Q: What does ML-r2SCAN+rVV10 with HSE06 band edges give for Fm-3m Co2FeSi(100) on Pnma Tl2BeF4(100) (remark: this method failed a lab check)?
A: The electron barrier is 1.9 eV.

Q: What does ML-r2SCAN give for a film of largely disordered IrMg on a-HfSiO4 (remark: a learned potential made the glass; this method failed a lab check)?
A: The effective work function is 4.1 eV.

Task: estimate the ML-r2SCAN+rVV10 result for a TaC(100) contact to single-layer MoSi2N4.
Answer: unrelaxed work of separation 0.5 J/m²

Task: estimate the ML-r2SCAN+rVV10 result for Tl3PbI5 (space group P212121).
Answer: shear modulus 8 GPa

Task: estimate the ML-r2SCAN+rVV10 with HSE06 band edges result for a PaAs(100)/CuBSe2(110) stack (remark: this method failed a lab check).
Answer: electron barrier 1.2 eV

Q: What does ML-HSE06 give for Na3FeNiAs2C19 (space group P4/mmm)?
A: The predicted band gap is 0.0 eV.

Q: What does ML-r2SCAN give for Lu3IrO7 (space group P21/m)?
A: The mean linear thermal expansion at 300 K is 6 ppm/K.

Task: estimate the ML-r2SCAN+rVV10 result for CrBiS2 (space group P21/m).
Answer: bulk modulus 69 GPa